Surrogate-model predictions

film of YB12 (110) (Fm-3m) on PbTe (110) (Fm-3m) / estimated r²SCAN+rVV10 (remark: this method failed a lab check: work of separation) / work of separation: 1.2 J/m²
film of PdCu3 (100) (Pm-3m) on Ni2B (101) (I4/mcm) / estimated r²SCAN+rVV10 / work of separation: 3.7 J/m²
F-43m InSb(110) on I4/mmm Bi2O2Se(101) / estimated r²SCAN+rVV10 / work of separation: 0.36 J/m²
Ce (111) on orthorhombic perovskite-structured LaScO3 (001) / estimated r²SCAN+rVV10 (remark: this method failed a lab check: a work of adhesion's change between two substrates) / work of separation: 1.71 J/m²
Fm-3m Ag(111) on C2/c BiVO4(110) / estimated r²SCAN+rVV10 (remark: this method failed a lab check: work of separation) / work of separation: 0.68 J/m²
film of AuZn (110) (Pm-3m) on HfSiO4 (110) (I41/amd) / estimated r²SCAN+rVV10 (remark: this method failed a lab check: work of separation) / work of separation: 0.7 J/m²
film of Pd2B (010) (Pnnm) on TaTe4 (100) (P4/mcc) / estimated r²SCAN+rVV10 / work of separation: 1.28 J/m²
In (101) on valentinite-structured Sb2O3 (100) / estimated r²SCAN+rVV10 (remark: this method failed a lab check: a work of adhesion's change between two substrates) / work of separation: 0.23 J/m²
film of ZrSi2 (010) (Cmcm) on PbS (100) (Fm-3m) / estimated r²SCAN+rVV10 (remark: this method failed a lab check: work of separation) / work of separation: 1.77 J/m²
P63/mmc Zn(0001) on R-3 Mo3Te4(10-11) / estimated r²SCAN+rVV10 / work of separation: 0.79 J/m²
P63/mmc Ti3Al(10-10) on Fm-3m Co(111) / estimated r²SCAN+rVV10 / work of separation: 4.51 J/m²
film of NiSb2 (010) (Pnnm) on CoGa (110) (Pm-3m) / estimated r²SCAN+rVV10 / work of separation: 1.74 J/m²